Formula & Symmetry & System & Functional & Remark & Result \\
\hline
SrCoSi2 & R-3m & - & ML-r2SCAN & - & Young's modulus of elasticity 134 GPa \\
orthorhombic BaAuH₃ & Cmc2₁ & - & ML-r2SCAN & - & splitting between the lowest and second-lowest conduction bands 0.54 eV \\
monoclinic Rb₂SnNpSe₄ & P2/m & - & ML-r²SCAN+rVV10 shifted to the HSE06 gap & - & lowest photon energy with direct absorption coefficient α_dir ≥ 10 μm⁻¹ 1.78 eV \\
ZnNpF7 & P21/c & - & ML-r²SCAN shifted to the HSE06 gap & - & n at 589 nm 1.59 \\
rhombohedral YSbFe₂O₆ & R3 & - & ML-r²SCAN+U & - & maximum phonon frequency 655 cm⁻¹ \\
tetragonal LaOBr (001)/rhombohedral Sb₂Te₃ (0001) interface & - & - & ML-r²SCAN+rVV10 with HSE06 band edges & - & conduction-band edge of LaOBr above that of Sb₂Te₃ 1.93 eV \\
rhombohedral PdNiBi₆ & R3̄ & - & ML-r²SCAN+rVV10 & - & R(650 nm) 74.0 % \\
orthorhombic RbLaCdO₃ & Cmcm & - & ML-r²SCAN + SOC & - & conduction-band spin splitting 0.0 meV \\
trigonal ZrNbAgC & P3̄m1 & - & ML-r2SCAN & - & net magnetic moment μ 0.000 Bohr magnetons per atom \\
YCu2Pt8 & C2/m & - & ML-r2SCAN & - & R(450 nm) 60.2 % \\
tetragonal KAlS₂ & P4̄2₁m & at 300 K & ML-r²SCAN+rVV10 & - & lattice thermal conductivity along the c axis 2.66 W m⁻¹ K⁻¹ \\
monoclinic FrVSnS₄ & Pm & - & ML-r²SCAN+rVV10 shifted to the HSE06 gap & - & Δn at 589 nm 0.58 \\
monoclinic LiYbV₄O₁₂ & C2/c & - & ML-r²SCAN shifted to the HSE06 gap & - & lowest photon energy with direct absorption coefficient α_dir ≥ 10 μm⁻¹ 5.29 eV \\
RbAuZrTe3 & P21/c & - & ML-r²SCAN+rVV10 & - & density of states at the Fermi level with spin-orbit coupling 0.0443 per eV per atom \\
Ta5VSn6 & Immm & - & ML-r2SCAN & - & R(633 nm) 51.4 % \\
Ge2SiO6 & P42/mnm & - & ML-r²SCAN+rVV10 & - & Young's modulus of elasticity 452 GPa \\
NaTl(CrO4)2 & C2/m & - & ML-r²SCAN shifted to the HSE06 gap & - & estimated onset energy in excess of the band gap Eg 0.265 eV \\
interface of In₀.₁₂₅Al₀.₈₇₅As₀.₀₆₂₅P₀.₉₃₇₅ with Zn₀.₈₇₅Mg₀.₁₂₅Se, (001) orientation, at the in-plane lattice constant of GaP & - & - & ML-HSE06 + SOC & - & estimated bandgap of Zn₀.₈₇₅Mg₀.₁₂₅Se 2.32 eV \\
orthorhombic EuAl₃ & Cmcm & - & ML-r2SCAN & - & hydrostatic bulk modulus 57 GPa \\
monoclinic BaCoMo₂O₈ & C2/m & - & ML-r²SCAN+U shifted to the HSE06 gap & - & lowest photon energy with direct absorption coefficient α_dir ≥ 1 μm⁻¹ 4.18 eV \\
trigonal FrNa₃La₄Bi₃H₄Rh & P3m1 & - & ML-r2SCAN & - & estimated Eg^dir (with SOC) 0.80 eV \\
Ba6Ti5GeRh3O20 & R-3m & - & ML-r2SCAN & - & elastic anisotropy index Aᵁ 0.219 \\
tetragonal CuAu₃P₂ & P4/mmm & - & ML-r2SCAN & - & volume 17.6 A^3/atom \\
orthorhombic Pt₂SnSb & Pmmn & - & ML-r2SCAN & - & unscreened intraband plasma energy 6.01 eV \\
cubic ZnBe₃Te₄ & P4̄3m & interstitial hydrogen, in the growth that favours it most & ML-r²SCAN with HSE06 band edges & further charges may be stable & charge-state -1 formation energy (EF at the VB maximum) 3.05 eV \\
HfNpUVS10 & P2/c & at 300 K & ML-r²SCAN+U & - & frequency at 90% cumulative lattice thermal conductivity 103 cm⁻¹ \\
monoclinic PbBi₈Si₇O₂₈ & Cm & - & ML-r2SCAN & - & largest longitudinal piezoelectric modulus d 15.5 pC/N \\
Rb2Co2PdS4 & C2/m & - & ML-r²SCAN shifted to the HSE06 gap & - & lowest photon energy with direct absorption coefficient α_dir ≥ 10 μm⁻¹ 2.30 eV \\
Zr2SnC2N6 & C2 & - & ML-r²SCAN + SOC & - & conduction-band spin splitting 1.2 meV \\
YSi2 & P-3m1 & - & ML-r2SCAN & - & C33 128 GPa \\
orthorhombic Rb₂SiO₃ & Cmc2₁ & - & ML-r2SCAN & - & hole effective mass along the c axis 5.8 m₀ \\
orthorhombic La₆CoIn₂ & Amm2 & - & ML-r2SCAN & - & imaginary part of the interband dielectric function at 1.5 eV 27.6 \\